| crystal | space group | method | remark | result |
|---|---|---|---|---|
| Sr3MnTi2O9 | P-3m1 | ML-GW (G0W0 from r²SCAN) | - | predicted band gap 3.12 eV |
| Pd(001)–HfO₂(1̄11) (baddeleyite type) interface | - | ML-r²SCAN+rVV10 with HSE06 band edges | - | electron barrier 2.56 eV |
| a-SiPbOxNy (Si:Pb = 96:4, O:N = 60:40) | - | ML-r²SCAN with HSE06's shift | a learned potential made the glass; this method failed a lab check | predicted Tauc gap 4.70 eV |
| LaAl₀.₂₅Lu₀.₇₅O₃–Ba₀.₅Pb₀.₅SnO₃ heterointerface, coherently strained to (001)-oriented PbZr₀.₇₅Sn₀.₂₅O₃ | - | an ML model of a dielectric-dependent hybrid with spin–orbit coupling | this method failed a lab check | hole barrier from the first layer into the second 0.48 eV |
| Mg₃₀ZrCoCuO₃₄ | P1̄ | ML-r²SCAN+U | - | predicted band gap 1.40 eV |
| Hf₃ON | R3̄ | ML-r²SCAN | - | plasma frequency 2.96 eV |
| CuNi2Ti3(PO4)6 | P1 | ML-r²SCAN+U | - | hole mass 20.4 m_e |
| YGa₃P₄ | R32 | ML-r²SCAN | - | mean linear thermal expansion at 300 K 7.5 ppm/K |
| Si₁₉H₁₃Br₂N₃O₂ | P2₁3 | ML-HSE06 | - | predicted band gap 3.08 eV |
| AgMg(110)–ZrO₂(100) (polar orthorhombic hafnia type) interface | - | ML-r²SCAN+rVV10 | this method failed a lab check | work of separation 1.23 J/m² |
| Cu₂SnTe₄W | P3₁21 | ML-r²SCAN+rVV10 | - | mean lattice thermal conductivity with one isotope of each element at 300 K by the Boltzmann equation in r2SCAN 1.17 W/(m K) |
| CaTiO₃–CaSnO₃ heterointerface, coherently strained to (001)-oriented K₀.₅Ag₀.₅NbO₃ | - | an ML model of a dielectric-dependent hybrid with spin–orbit coupling | this method failed a lab check | hole barrier from the first layer into the second 0.92 eV |